Machine-learning estimates, not calculations

baddeleyite-type HfO₂, P replacing O neighboring an O monovacancy; ML-predicted HSE06; binding energy (positive if they attract) (P_O(-1) + v_O(+1) → P_O–v_O(0)): 1 eV
wurtzite AlN in P63mc, Cd on Al's site next to Sc on Al's site; surrogate HSE06; binding energy (positive if they attract) (Cd_Al(+1) + Sc_Al(0) → Cd_Al–Sc_Al(+1)): 0.07 eV
hexagonal GaN, Al replacing Ga neighboring P replacing Ga; surrogate HSE06 (remark: shallow levels aren't counted); transition level above valence band (+2/0): 2.95 eV
corundum Al₂O₃, vacancy-mediated Br diffusion on the O sublattice, triply positive; ML-estimated r2SCAN; migration barrier: 2.52 eV
4H-SiC, K replacing C neighboring a Be interstitial; ML-estimated HSE06 (remark: shallow levels aren't counted); transition level below conduction band (+1/0): 1.92 eV
α-Ge, substitutional P dopant neighboring a Li interstitial; surrogate HSE06; binding energy (positive if they attract) (P_Ge(+1) + Li_i(+1) → P_Ge–Li_i(+2)): -0.38 eV
2H-WSe₂, Lu replacing W neighboring a Na interstitial; ML-HSE06; binding energy (positive if they attract) (Lu_W(-1) + Na_i(+1) → Lu_W–Na_i(0)): 0.49 eV
Cu2O in Pn-3m, P on O's site next to P on O's site; ML-predicted HSE06; binding energy (positive if they attract) (P_O(-1) + P_O(-1) → P_O–P_O(-2)): -0.19 eV